ReW₁₂TaS₂₈ in Pm
functional: ML-HSE06+D3
net magnetic moment μ: 0.000 μB per atom

Ag$_2$SiTeS$_2$ in No. 44
functional: ML-r2SCAN+rVV10
net magnetic moment μ: 0.000 μB per atom

SrU$_2$In$_2$Os in No. 194
functional: ML-r²SCAN
net magnetic moment μ: 0.001 μB per atom

PbLi$_7$TcSb$_7$F$_{48}$ in No. 2
functional: ML-r2SCAN+rVV10
net magnetic moment μ: 0.066 μB per atom

La6As3SeS2 in C2/m
functional: ML-PBEsol
net magnetic moment μ: 0.000 μB per atom

Y$_8$Al$_9$Zn$_3$Rh$_4$ in No. 99
functional: ML-r²SCAN
net magnetic moment μ: 0.001 μB per atom

Ca$_7$ZnBr$_{16}$ in No. 225
functional: ML-PBE0
net magnetic moment μ: 0.000 μB per atom

CuHfO$_3$ in No. 65
functional: ML-r²SCAN
net magnetic moment μ: 0.000 μB per atom

SmVSb$_3$ in No. 57
functional: ML-r²SCAN
remark: 4f moments left out
net magnetic moment μ: 0.000 μB per atom

CoAm$_2$Te$_4$ in No. 2
functional: ML-r2SCAN+U
net magnetic moment μ: 1.430 μB per atom

Na2MgSiTe4 in Pmn21
functional: ML-HSE06
net magnetic moment μ: 0.000 μB per atom

NaLa6MoI12 in R-3
functional: ML-HSE06
net magnetic moment μ: 0.002 μB per atom

Ti$_3$ThGe$_3$ in No. 161
functional: ML-r²SCAN
net magnetic moment μ: 0.000 μB per atom

Ir$_2$AgAu in No. 225
functional: ML-PBEsol
net magnetic moment μ: 0.000 μB per atom

Zr$_4$TaN$_4$ in No. 87
functional: ML-r²SCAN
net magnetic moment μ: 0.000 μB per atom

Ca$_4$As$_2$Te in No. 81
functional: ML-r2SCAN+rVV10
net magnetic moment μ: 0.000 μB per atom

Mn$_8$AsSe$_7$ in No. 187
functional: ML-r²SCAN
net magnetic moment μ: 0.001 μB per atom

Na$_3$BNp$_2$N$_6$ in No. 12
functional: ML-r²SCAN
net magnetic moment μ: 0.002 μB per atom

MoCrPd$_{14}$ in No. 123
functional: ML-r²SCAN
net magnetic moment μ: 0.001 μB per atom

LuNbN$_2$ in No. 160
functional: ML-r²SCAN
net magnetic moment μ: 0.000 μB per atom

SnAu$_2$O$_5$ in No. 63
functional: ML-r2SCAN+rVV10
net magnetic moment μ: 0.000 μB per atom

La(BH4)3 in Fm-3c
functional: ML-r2SCANh
net magnetic moment μ: 0.000 μB per atom

ZnCaGe2O6 in Pmc21
functional: ML-r²SCAN
net magnetic moment μ: 0.000 μB per atom

NbCr$_4$Cu$_3$ in No. 65
functional: ML-r²SCAN
net magnetic moment μ: 0.001 μB per atom